{"formula": "TmSc3O6", "sg": "Pcca", "xc": "ML-DFT (r2SCAN)", "remark": "4f levels left out", "estimated band gap [eV]": 4.28}